Properties predicted by machine learning for real and hypothetical materials (not first-principles results).

| Crystal | Method | Unrelaxed work of adhesion [J/m2] |
|---|---|---|
| monolayer α-In2Se3 (octahedral In down) on In(101) | ML-r²SCAN+rVV10 | 0.5 |